Estimated by a model fitted to DFT

Compound & Symmetry & System & Theory & Result \\
\hline
ferroelectric orthorhombic HfO2 & - & complex formed by O-site F and Hf-site Lu & ML-DFT-HSE06 & complex binding energy (E_F = E_v + E_g/2, positive means attraction) 0.42 eV \\
wurtzite GaN & P63mc & As on Ga's site next to Mg on Ga's site & ML-DFT-HSE06 & complex binding energy (p-type limit, E_F = E_v, positive means attraction) 0.9 eV \\